A fitted model's guesses for real and hypothetical materials (not calculations).

1. Ir2Sn2Be5Ca2 (space group #129): ML-r²SCAN estimated band gap 0.00 eV
2. β-gallia-type Ga2O3(100) covered by Ni(111): ML-r2SCAN+rVV10 with HSE06 band edges electron barrier 0.59 eV
3. Pd3Sn(111) deposited on InS(100): ML-r2SCAN+rVV10 with HSE06 band edges (remark: this method failed a lab check) electron barrier 0.15 eV
4. NpTl2F7 (space group #15): ML-r²SCAN mean electron effective mass 31 m_e
5. Mo9ZrLi2S12 (space group #2): ML-r²SCAN electronic permittivity by r2SCAN 12.9
6. amorphous Ba64Hf36 oxide: ML-r2SCAN+rVV10 (remark: a learned potential made the glass) formation energy -3.35 eV/atom
7. amorphous Ge26Ga74: ML-r2SCAN+D3 (remark: a learned potential made the glass) formation energy -0.43 eV/atom
8. 4H-SiC–a-GaTaO4 interface: ML-r2SCAN with hybrid band edges (remark: a learned potential made the glass; this method failed a lab check) electron barrier 0.43 eV